Rough figures, taken from calculations and perturbed at random.

The predicted impurity transfer energy from bulk GaAs to bulk Al$_{0.25}$Ga$_{0.75}$As for Bi in place of As at the interface of Al0.25Ga0.75As on GaAs(001) (1.56×10¹⁴ per cm²), using approximate HSE06 hybrid DFT, is 0.1 eV.
Evaluating the partitioning energy (bulk Si$_{0.5}$Ge$_{0.5}$ minus bulk Si) for Si$_{0.5}$Ge$_{0.5}$ on (110) Si with Sn substitution for either Ge or Si at the interface (impurity sheet density 1.19×10¹⁴ cm⁻²) (remark: the alloy is an ordered stand-in) with approximate HSE06 hybrid DFT gives 0.0 eV.
This section concerns Ge_Al, Ge_Ga or Ge_In at the In$_{0.5}$Al$_{0.5}$As/In$_{0.5}$Ga$_{0.5}$As(001) interface (impurity sheet density 1.44×10¹⁴ cm⁻²), whose impurity transfer energy from bulk In$_{0.5}$Ga$_{0.5}$As to bulk In$_{0.5}$Al$_{0.5}$As in approximate r2SCAN meta-GGA is 0.09 eV.
The predicted partitioning energy (bulk GaAs minus bulk Ge) for Li as an interstitial at the interface of GaAs on Ge(110) (1.46×10¹⁴ per cm²), using approximate HSE06 hybrid DFT, is 0.0 eV.
Evaluating the impurity transfer energy from bulk In$_{0.5}$Ga$_{0.5}$P to bulk In$_{0.5}$Al$_{0.5}$P for In$_{0.5}$Al$_{0.5}$P on (001) In$_{0.5}$Ga$_{0.5}$P with Te substitution for P at the interface (impurity sheet density 1.55×10¹⁴ cm⁻²) with approximate r2SCAN meta-GGA gives 0.02 eV.
For S in place of Ge or Si at the interface of Si0.5Ge0.5 on Ge(001) (1.55×10¹⁴ per cm²) (remark: the alloy is an ordered stand-in), we find the approximate r2SCAN meta-GGA partitioning energy (bulk Si$_{0.5}$Ge$_{0.5}$ minus bulk Ge) to be about -0.3 eV.
The short answer is that the approximate r2SCAN meta-GGA partitioning energy (bulk Si$_{0.75}$Ge$_{0.25}$ minus bulk Si) for Si$_{0.75}$Ge$_{0.25}$ on (001) Si with N substitution for either Ge or Si at the interface (impurity sheet density 1.69×10¹⁴ cm⁻²) (remark: another sort of site lies lower; the alloy is an ordered stand-in; a nearly equal site gives another shift) is -0.14 eV.
Estimated impurity transfer energy from bulk In$_{0.5}$Ga$_{0.5}$P to bulk In$_{0.5}$Al$_{0.5}$P for Sn in place of Al, Ga or In at the interface of In0.5Al0.5P on In0.5Ga0.5P(001) (1.55×10¹⁴ per cm²) (approximate r2SCAN meta-GGA): 0.00 eV.
For Si$_{0.5}$Ge$_{0.5}$ on (110) Si with Al substitution for either Ge or Si at the interface (impurity sheet density 1.19×10¹⁴ cm⁻²) (remark: the alloy is an ordered stand-in), the partitioning energy (bulk Si$_{0.5}$Ge$_{0.5}$ minus bulk Si) expected from approximate r2SCAN meta-GGA is about -0.33 eV.
At the approximate HSE06 hybrid DFT level, the transfer energy from bulk Si to bulk Ge for boron occupying Ge or Si lattice sites at the interface of germanium on (001)-oriented silicon (impurity sheet density 1.69×10¹⁴ cm⁻²) is -0.61 eV.
For Al$_{0.5}$Ga$_{0.5}$As on (001) GaAs with C substitution for As at the interface (impurity sheet density 1.56×10¹⁴ cm⁻²), we find the approximate HSE06 hybrid DFT impurity transfer energy from bulk GaAs to bulk Al$_{0.5}$Ga$_{0.5}$As to be about -0.17 eV.
Estimated partitioning energy (bulk Si$_{0.75}$Ge$_{0.25}$ minus bulk Si) for Si$_{0.75}$Ge$_{0.25}$ on (110) Si with Ga substitution for either Ge or Si at the interface (impurity sheet density 1.19×10¹⁴ cm⁻²) (remark: the alloy is an ordered stand-in) (approximate r2SCAN meta-GGA): -0.22 eV.
Q: What is the approximate HSE06 hybrid DFT partitioning energy (bulk Si$_{0.75}$Ge$_{0.25}$ minus bulk Si) for Si$_{0.75}$Ge$_{0.25}$ on (001) Si with Bi substitution for either Ge or Si at the interface (impurity sheet density 1.69×10¹⁴ cm⁻²) (remark: the alloy is an ordered stand-in)? A: about -0.05 eV.
Using approximate HSE06 hybrid DFT, we find that the partitioning energy (bulk Ge minus bulk Si$_{0.25}$Ge$_{0.75}$) for the Ge/Si$_{0.25}$Ge$_{0.75}$(001) heterojunction with an interfacial Ge or Si atom replaced by S (impurity sheet density 1.59×10¹⁴ cm⁻²) (remark: the alloy is an ordered stand-in) is 0.10 eV.
Approximate HSE06 hybrid DFT | the H interstitial at the interface between Si$_{0.75}$Ge$_{0.25}$ and the Si(110) substrate (impurity sheet density 1.19×10¹⁴ cm⁻²) (remark: the alloy is an ordered stand-in) | partitioning energy (bulk Si$_{0.75}$Ge$_{0.25}$ minus bulk Si) | about -0.01 eV
Estimated impurity transfer energy from bulk GaAs to bulk Al$_{0.25}$Ga$_{0.75}$As for In in place of Al or Ga at the interface of Al0.25Ga0.75As on GaAs(001) (1.56×10¹⁴ per cm²) (approximate HSE06 hybrid DFT): -0.07 eV.
What does approximate r2SCAN meta-GGA give for the transfer energy from bulk Si to bulk Ge of the Na interstitial at the interface between Ge and the Si(111) substrate (impurity sheet density 1.95×10¹⁴ cm⁻²)? about -0.16 eV.
